Estimated by a model fitted to DFT

Compound, Functional, Remark, Result
AgMg(110)/C49-type HfSi2(101), ML-predicted r2SCAN+rVV10, "this method has passed no lab check, and failed one on pairs that react", ideal work of separation (W_sep) 2.02 J/m2
CaMg2Bi2(0001) on top of SiS2(010), ML-predicted r2SCAN+rVV10, -, separation work 0.26 J/m2
V8N(100) on top of InP(110), ML-predicted r2SCAN+rVV10, this method failed a lab check: work of separation, separation work 3.27 J/m2
Fm-3m TaC(100) on P42/mnm MgF2(110), ML-predicted r2SCAN+rVV10, this method failed a lab check: work of separation, separation work 0.9 J/m2
C2/m HgCdO2(11-1) on I4/mcm SrS2(100), ML-predicted r2SCAN+rVV10, -, separation work 0.99 J/m2
V(100) on top of Ca2Ge(100), ML-predicted r2SCAN+rVV10, this method failed a lab check: work of separation, separation work 1.58 J/m2
Li(110) on VSi-ended V3Si(001) (A15 structure), ML-predicted r2SCAN+rVV10, "this method has passed no lab check, and failed one on pairs that react", ideal work of separation (W_sep) 2.16 J/m2
CuSe2(001) on top of MgAg(100), ML-predicted r2SCAN+rVV10, -, separation work 2.52 J/m2
Ti(10-10) on top of CuAl2(101), ML-predicted r2SCAN+rVV10, -, separation work 3.75 J/m2
P-31c Ti3O(0001) on P63/mmc Mo2GaC(0001), ML-predicted r2SCAN+rVV10, -, separation work 5.73 J/m2
Nb(110)/α-MoB-type MoB(112), ML-predicted r2SCAN+rVV10, "this method has passed no lab check, and failed one on pairs that react", ideal work of separation (W_sep) 4.77 J/m2
Zr(10-11) on top of hexagonal BN(0001), ML-predicted r2SCAN+rVV10, this method failed a lab check: work of separation, separation work 0.49 J/m2